Li6As4Se9 (space group P1), O on As's site
functional: ML-r²SCAN with HSE06 band edges
remark: further charges may be stable
transition level above valence band (0/-1): 0.73 eV

CsTaB2O6 (space group Pmn2_1), Si(B) center
functional: ML-HSE06
remark: further charges may be stable
transition level above valence band (0/-1): 3.48 eV